Crystal  Method  Remark  Formation energy [eV atom⁻¹]
tungsten-tantalum-silicon glass (69 at.% W, 17 at.% Ta and 14 at.% Si)  ML-r2SCAN  a learned potential made the glass  0.21
cobalt-boron-phosphorus glass (70 at.% Co, 14 at.% B and 16 at.% P)  ML-r2SCAN  a learned potential made the glass  -0.10
amorphous As27Sn8In53Te12  ML-r2SCAN+rVV10  a learned potential made the glass  -0.16
amorphous Al16.7Hf15.5Zr8.6O31.4N27.8  ML-r2SCAN+rVV10  a learned potential made the glass  -2.54
amorphous B23.6Si18.5O29N29  ML-r2SCAN+rVV10  a learned potential made the glass  -1.76
amorphous Mg60Zr40 oxide  ML-r2SCAN+rVV10  a learned potential made the glass  -3.27
amorphous silver-antimony-selenium (5 at.% Ag, 30 at.% Sb and 65 at.% Se)  ML-r2SCAN+rVV10  a learned potential made the glass  -0.12
amorphous Ni65Pb35 oxide  ML-r2SCAN+rVV10  a learned potential made the glass  -1.32
amorphous Ga28Sn14S37Te21  ML-r2SCAN+rVV10  a learned potential made the glass  -0.45
amorphous Si75La13B12 oxynitride with 43% N  ML-r2SCAN+rVV10  a learned potential made the glass  -2.15
amorphous Nb59Si26Zn15 oxide  ML-r2SCAN+rVV10  a learned potential made the glass  -2.75
amorphous lutetium-boron-oxygen (35 at.% Lu, 50 at.% B and 15 at.% O, 2.063 g/cm3)  ML-r2SCAN+rVV10  a learned potential made the glass  -1.22
amorphous Al-Nb-Y-O (cation ratio Al:Nb:Y = 62:34:4)  ML-r2SCAN+rVV10  a learned potential made the glass  -3.10
amorphous Ti71Ge19H10 at 2.174 g/cm³  ML-r2SCAN+rVV10  a learned potential made the glass  -0.27
amorphous palladium-silicon-carbon-nitrogen (15 at.% Pd, 47 at.% Si, 29 at.% C and 9 at.% N, 2.537 g/cm3)  ML-r2SCAN+rVV10  a learned potential made the glass  -0.02
amorphous aluminum-silicon-arsenic-selenium (31 at.% Al, 24 at.% Si, 5 at.% As and 40 at.% Se)  ML-r2SCAN+rVV10  a learned potential made the glass  -0.53